Surrogate-model predictions

## monoclinic HfO₂, defect pair of the sodium interstitial and the sodium interstitial
ML-estimated DFT-HSE06 results
binding energy (positive if they attract) (Na_i(+1) + Na_i(+1) → Na_i–Na_i(+2)): -0.11 eV

## ordered Hf₀.₅Zr₀.₅O₂ (space group #7), defect pair of a zinc atom occupying a zirconium lattice site and a lutetium atom occupying a zirconium lattice site, alloy with ordered site occupancy
surrogate DFT-HSE06 results
binding energy (positive if they attract) (Lu_Zr(0) + Zn_Zr(+1) → Lu_Zr–Zn_Zr(+1)): 0.86 eV

## β-Ga₂O₃, defect pair of the vanadium interstitial and a germanium atom occupying a gallium lattice site
ML-DFT-HSE06 results
binding energy (positive if they attract) (between neutral defects): 0.07 eV

## sinoite (Si₂N₂O), defect pair of a nitrogen monovacancy and a chlorine atom occupying a nitrogen lattice site
surrogate DFT-HSE06 results
binding energy (positive if they attract) (Cl_N(+2) + v_N(-1) → Cl_N–v_N(+1)): 2.84 eV